Estimates, from a fitted model

# ML-estimated forbidden gap [eV]; ML-estimated thermal conductivity [W/(m K)]; ML-estimated static dielectric constant ε(0); ML-estimated highest phonon frequency [cm-1]; ML-estimated formation enthalpy [eV/atom]
Ga$_{1.5}$EuIn$_{0.5}$Ir$_{4}$Ge$_{4}$ 0.32 2.58 30.3 334 -0.57
calcium samarium cobalt oxide (Ca$_{0.54}$Sm$_{1.46}$CoO$_{4}$) 1.8 2.12 22.1 675 -2.9
Li2SeSO6 5.7 1.44 6.5 1207 -1.7
C$_{4}$Mn$_{6}$N$_{8}$NiS 2.5 4.57 12.7 1765 -0.30
HfSiTe$_{4}$ 0.79 1.08 17.8 371 -0.59
Gd2FeMoO6 (space group P21/c) 0.64 2.77 20.3 675 -2.8
YbF2.94Cl0.06 (space group Pnma) 5.1 2.23 10.7 550 -4.2
SmBi2TeBrO6 2.8 0.89 24.0 667 -1.8
silver lead oxide (Ag$_{2}$PbO$_{3}$) 1.1 1.49 14.2 551 -0.53
NiI1.98Cl0.02 2.1 2.12 6.8 234 -0.33
magnesium cadmium silicide (Mg$_{1.2}$Cd$_{0.8}$Si) 0.60 4.78 22.7 271 -0.14
YTaS4 1.6 1.75 19.3 402 -1.6
barium zinc oxide (BaZn$_{2}$O$_{2}$) 2.6 2.50 17.2 516 -1.9
Ni0.94Mg0.06O 3.8 17.2 11.7 493 -1.3
LiInI$_{4}$O$_{11.52}$Te$_{0.48}$ 3.9 1.26 10.3 819 -0.8
barium iron sulfide (Ba$_{0.06}$Fe$_{0.94}$S$_{1.33}$) (space group C2/m, No. 12) 0.58 2.75 17.5 404 -0.66
Li$_{0.01}$Zn$_{0.9}$Ge$_{1.1}$Ga$_{0.99}$N$_{3}$ 3.1 17.2 10.1 784 -0.50
rubidium titanium platinum chloride (Rb$_{2}$Ti$_{0.01}$Pt$_{0.99}$Cl$_{6}$) 2.1 0.82 5.5 346 -1.4
hafnium potassium lithium oxide (Hf$_{3}$K$_{2}$Li$_{14}$O$_{14}$) 5.8 2.68 11.7 734 -2.6
CsSbS$_{1.96}$Se$_{0.04}$O$_{8}$ 4.3 1.27 12.4 1224 -1.7
TiCuSe2 0.56 1.53 22.1 303 -0.9
KTa$_{3}$Te$_{1.5}$Se$_{0.5}$O$_{12}$ 3.9 1.64 36.1 972 -2.3
samarium gallium copper sulfide (Sm$_{3}$GaCuS$_{7}$) 2.4 1.09 14.8 405 -1.8
lanthanum bismuth indium oxide (LaBiIn$_{2}$O$_{6}$) 2.8 1.57 36.7 633 -2.2
CaLaOP 1.7 2.62 22.5 446 -2.5
S$_{7}$Si$_{2}$Sn$_{2}$ 2.4 1.80 11.5 577 -0.65
Cu$_{1.92}$O$_{0.99}$N$_{0.0846}$S$_{0.0054}$ 2.5 3.16 7.5 723 -0.52
Li$_{0.05}$Zn$_{0.95}$Ge$_{1.1}$Ga$_{0.9}$N$_{3}$ 3.1 15.3 10.1 793 -0.49
LiMgP$_{0.8}$V$_{0.2}$O$_{4}$ 3.9 3.39 7.7 1138 -2.8
Y1.48In0.52O3 4.6 6.7 11.8 617 -3.4
RuS$_{1.82}$Se$_{0.08}$ (space group Pa$\bar{3}$, No. 205) 1.3 15.2 17.0 449 -0.70
BaCs$_{2}$S$_{1.95}$Se$_{0.05}$ (space group P$\bar{3}$m1, No. 164) 3.7 0.75 9.8 209 -1.7